Properties predicted by machine learning for materials that may not exist:

- melt-quenched amorphous Al14.4Hf10.6Nb6.5Ta2.7O65.8: ML-r2SCAN+rVV10 (remark: a learned potential made the glass) density (d) 6.10 g/cm³
- amorphous Y43Zr32Ge13Hf12 oxide: ML-r2SCAN+rVV10 (remark: a learned potential made the glass) density (d) 5.75 g/cm³
- amorphous Ge36In21Se43: ML-r2SCAN+rVV10 (remark: a learned potential made the glass) density (d) 5.31 g/cm³
- amorphous Sb28Ge7Te65: ML-r2SCAN+rVV10 (remark: a learned potential made the glass) density (d) 5.79 g/cm³
- amorphous Y60Zr40 oxide: ML-r2SCAN+rVV10 (remark: a learned potential made the glass) density (d) 5.28 g/cm³
- melt-quenched amorphous Si26.6Zr7.4Sc3O44.1N18.9: ML-r2SCAN+rVV10 (remark: a learned potential made the glass) density (d) 3.27 g/cm³
- amorphous Zr52Al30Hf18 oxide: ML-r2SCAN+rVV10 (remark: a learned potential made the glass) density (d) 5.74 g/cm³
- amorphous Ga20Se80: ML-r2SCAN+rVV10 (remark: a learned potential made the glass) density (d) 4.44 g/cm³
- melt-quenched amorphous germanium-tellurium-selenium (27 at.% Ge, 64 at.% Te and 9 at.% Se): ML-r2SCAN+rVV10 (remark: a learned potential made the glass) density (d) 5.27 g/cm³
- melt-quenched amorphous zirconium-silicon-phosphorus (7 at.% Zr, 56 at.% Si and 37 at.% P): ML-r2SCAN meta-GGA (remark: a learned potential made the glass) density (d) 3.49 g/cm³
- amorphous Si19Ga22Se49Te10: ML-r2SCAN+rVV10 (remark: a learned potential made the glass) density (d) 4.18 g/cm³
- melt-quenched amorphous Li44.4Si8.2W2.2O45.2: ML-r2SCAN+rVV10 (remark: a learned potential made the glass) density (d) 2.81 g/cm³
- amorphous Si76B13Ba11 oxynitride with 58% N: ML-r2SCAN+rVV10 (remark: a learned potential made the glass) density (d) 3.07 g/cm³
- amorphous Se36Ga34Zn30 oxide: ML-r2SCAN+rVV10 (remark: a learned potential made the glass) density (d) 4.79 g/cm³
- melt-quenched amorphous Al17.9La10.3Hf9.9O62: ML-r2SCAN+rVV10 (remark: a learned potential made the glass) density (d) 5.92 g/cm³
- melt-quenched amorphous silicon-tellurium-selenium-sulfur (31 at.% Si, 44 at.% Te, 14 at.% Se and 11 at.% S): ML-r2SCAN+rVV10 (remark: a learned potential made the glass) density (d) 3.85 g/cm³
- amorphous Nb73B23C4: ML-r2SCAN meta-GGA (remark: a learned potential made the glass) density (d) 7.69 g/cm³
- amorphous hafnium-titanium-antimony-phosphorus (62 at.% Hf, 20 at.% Ti, 9 at.% Sb and 9 at.% P): ML-r2SCAN+rVV10 (remark: a learned potential made the glass) density (d) 11.32 g/cm³
- amorphous Zn51Cu42Hf7 oxide: ML-r2SCAN+rVV10 (remark: a learned potential made the glass) density (d) 6.05 g/cm³
- melt-quenched amorphous Si31.2Al6.4O43N19.3: ML-r2SCAN+rVV10 (remark: a learned potential made the glass) density (d) 2.65 g/cm³
- melt-quenched amorphous Zr19.7Ti7.3B4.7Na4.7O63.5: ML-r2SCAN+rVV10 (remark: a learned potential made the glass) density (d) 4.52 g/cm³
- amorphous In39Ge29W28Al4 oxide: ML-r2SCAN+rVV10 (remark: a learned potential made the glass) density (d) 5.82 g/cm³
- amorphous Ti67Si26Zr7: ML-r2SCAN meta-GGA (remark: a learned potential made the glass) density (d) 4.57 g/cm³
- melt-quenched amorphous Si23.8Zr6.1B4.1O66: ML-r2SCAN+rVV10 (remark: a learned potential made the glass) density (d) 2.66 g/cm³